Sc8Ta9RhB36 (R-3m) by ML-DFT-PBEsol => E_form -0.89 eV atom⁻¹
BeC₉Si₈Zn (#115) by ML-DFT-r2SCAN (remark: without LO-TO splitting) => highest Γ-point phonon frequency 940 1/cm